ML estimates.

ML-r²SCAN+rVV10 predicts that 1L phosphorene in contact with Ru (10-11) has an unrelaxed work of separation W_sep of 4.95 J m⁻².
ML-r²SCAN+rVV10 predicts that 1L MoS2 in contact with Bi (01-12) has an unrelaxed work of separation W_sep of 0.36 J m⁻².